# ML estimates for known or invented materials (not calculations)

Ho6PdSe5 (C2/m)
functional: ML-r2SCAN meta-GGA
incompressibility: 78 GPa

Ti3Ir on amorphous ZrO2 with 2 O/nm² between them
functional: ML-r2SCAN meta-GGA
remark: a learned potential made the glass
W_sep (unrelaxed): 4.40 J m⁻²

Rb4CeY3Te8 (R-3m), Te on Rb's site
functional: ML-HSE06 hybrid DFT
remark: further charges may be stable
charge-state transition level (+/0) referenced to the VBM: 0.77 eV

interface of PbTiO3 with PbSnO3 (substrate: Ba0.5Sr0.5TiO3(001))
functional: an ML model of a dielectric-dependent hybrid + SOC
remark: this method failed a lab check
ΔEv (PbTiO3 relative to PbSnO3): 0.59 eV

Ta3Au on amorphous ZrO2
functional: ML-r2SCAN meta-GGA
remark: a learned potential made the glass; this method failed a lab check
effective metal work function: 3.99 eV

tetragonal NScSi(001) slab (P4/nmm)
functional: ML-r2SCAN meta-GGA
workfunction: 3.42 eV

P63/mmc Cr2AlC(10-10) on F-43m CdTe(110)
functional: ML-r2SCAN+rVV10
remark: this method failed a lab check
work of interfacial separation: 0.79 J m⁻²

amorphous Ag15Se54Te31
functional: ML-r2SCAN meta-GGA
remark: a learned potential made the glass
static dielectric constant: 27.1

MgAlON glass (38.1 at.% Mg, 12.7 at.% Al, 33.5 at.% O and 15.8 at.% N)
functional: ML-r2SCAN+rVV10
remark: a learned potential made the glass
energy of formation: -2.24 eV/atom

amorphous SiO2/HfO2 stack with an oxide layer whose cations are 50% dysprosium and 50% yttrium at a combined areal density of 3.6×10¹⁴ cm⁻²
functional: ML-r2SCAN meta-GGA
remark: a learned potential made the glass; this method failed a lab check; the HfO2 is largely crystalline
threshold voltage shift: -0.390 V

monoclinic EuF7Hf (P2_1)
functional: ML-r2SCAN meta-GGA
electronic contribution to the dielectric constant: 2.36

Hf2VO2N3 (Cmcm), (110) surface
functional: ML-r2SCAN meta-GGA
E_vac − E_VBM: 5.76 eV

cubic Ge2Ho3LaMn4Ni7Si5 (P-43m)
functional: ML-r2SCAN meta-GGA
shear modulus: 64 GPa

CaZrO3/SrZr0.5Hf0.5O3 on BaHf0.75Ti0.25O3(001)
functional: an ML model of a dielectric-dependent hybrid + SOC
remark: this method failed a lab check
ΔEc (SrZr0.5Hf0.5O3 relative to CaZrO3): 0.05 eV

interface of InGaP (12.5% In) with Al0.25Ga0.75As0.1875P0.8125 (substrate: Al0.8125Ga0.1875P(110))
functional: ML-HSE06 + SOC
remark: this method failed a lab check
ΔEc (Al0.25Ga0.75As0.1875P0.8125 relative to In0.125Ga0.875P): -0.11 eV

monoclinic O9Sr3TiV2 (C2), Ti and V on each other's sites, charge: 0
functional: ML-r2SCAN+U
formation energy of a close antisite pair: -0.11 eV

amorphous Hf41Sr35Sc24 oxide
functional: ML-r2SCAN+rVV10
remark: a learned potential made the glass
mass density (ρ): 6.31 g/cc

Cs4MoF7 (C2/m)
functional: ML-r2SCAN+U
average electron effective mass: 0.59 m0

trigonal Dy2O2S(0001) slab (P-3m1), from the bulk band edges
functional: ML-r2SCAN meta-GGA
remark: 4f levels left out
E_vac − E_VBM: 5.55 eV

trigonal Al2Ca3H12 (P-3m1)
functional: ML-r2SCAN meta-GGA
effective mass of holes: 0.80 m0

monoclinic AsGe2S2(001) slab (C2/m)
functional: ML-r2SCAN meta-GGA
γ_surf: 0.07 J m⁻²

hexagonal ordered ZrSb0.5As0.5 (P6_3/mmc)
functional: ML-r2SCAN meta-GGA
ΔEf: -1.15 eV/atom

1L GaS in contact with Fe (100)
functional: ML-r2SCAN+rVV10
Wad (unrelaxed): 1.95 J m⁻²

silicon strontium aluminum oxide glass (Sr/(Si+Sr+Al) = 0.32, Al/(Si+Sr+Al) = 0.12)
functional: ML-r2SCAN meta-GGA
remark: a learned potential made the glass
predicted band gap including tail states: 4.35 eV